Within ML-r2SCAN+rVV10, a film of monoclinic V$_2$O$_5$ (001) on α-CaF$_2$ (111) (remark: this method failed a lab check) is found to have a work of separation (WoS) of 0.23 J/m². Within ML-r2SCAN+U, Sr$_2$Al$_6$O$_{11}$ (Pnnm) is found to have a modulus of rigidity of 71 GPa. Zn0.0625Cd0.3125Mg0.625S/Zn0.375Cd0.625S on GaAs(001) was studied in ML-HSE06 with spin–orbit coupling (remark: this method failed a lab check), where its barrier height for electrons going from the first layer to the second layer equals -0.55 eV. Within ML-HSE, Ca$_5$ZrTiN$_6$ (P1) is found to have an estimated E$_g$ of 2.51 eV. Within ML-r2SCAN+rVV10, RbMg$_2$Al$_2$SbSe$_4$ (C2) is found to have a modulus of rigidity of 15.2 GPa. ordered In$_{0.25}$Al$_{0.75}$Sb (Pmm2) was studied in ML-r2SCAN+rVV10, where its effective mass (holes) equals 0.34 m₀. Within ML-r²SCAN, a dilute Sc impurity in face-centered cubic metallic silver is found to have a solution enthalpy referenced to the pure solute element of -0.50 eV. Within ML-r2SCAN, quasi-harmonic to first order, Sr3La3Zn2Ge4P2 (P21/m) is found to have a mean linear thermal expansion coefficient at 300 K from r2SCAN of 12.7 ppm/°C.